Formula; Space group; Theory; Predicted band gap Eg [eV]
Sc3TiAg2W10; I4/mmm, #139; ML-r2SCAN; 0.0
W7Te2S12; Cm; ML-TASK; 1.2
Zr8Ti2MnPt8N2; P4/mcc, #124; ML-r2SCAN; 0.0
ZnCd4TeS4; I-4, #82; ML-r²SCAN+rVV10; 1.4
RbN; P-43m; ML-r2SCAN; 0.0
La4Hf5Te3O24; P1, #1; ML-r2SCAN; 2.7
Fe2NiB2Al; P4/mmm, #123; ML-r2SCAN; 0.0
BiRhS2; R-3m; ML-r2SCAN; 0.0